- P63/mmc AuSn(10-11) on P21/c La2Si2O7(011): ML-r2SCAN+rVV10 (remark: this method failed a lab check) W_sep 0.81 J/m²
- Te2TiPt6 [P3m1]: ML-DFT (r2SCAN) predicted band gap 0.00 eV
- Pd (111) (Fm-3m)/Ba3P2O8 (0001) (R-3m) interface, coincidence cell 2: ML-r2SCAN+rVV10 with HSE06 band edges (remark: this method failed a lab check) φBn 5.01 eV
- tetragonal LaBaOF3 [P4/nmm]: ML-hybrid DFT (HSE06) ε∞ 2.75
- rhombohedral La2SnSb (lanthanum tin antimonide) [R-3m]: ML-DFT (r2SCAN) predicted band gap 0.00 eV
- hexagonal NiCu2Al10Ca2Sr5 [P63/mmc]: ML-DFT (r2SCAN) K0 51.1 GPa
- triclinic Ca3Al9TePd10 [P1], (110) surface plane: an ML model of the study of adsorption in HSE06+D4 (starting from r2SCAN's structures) adsorption energy of nitrogen from HSE06 with the D4 dispersion correction -0.90 eV
- Er3CuSnS7 [P63], C on S's site, in the growth that favours it most: ML-r2SCAN with HSE06 band edges (remark: further charges may be stable) formation energy for EF in the middle of the band gap 4.04 eV